Approximate values from a learned model:

1. C16H18N2O9 in P1, at 300 K: ML-r2SCAN meta-GGA percentage of the inverse lifetime of heat-carrying phonons due to four-phonon collisions 24.9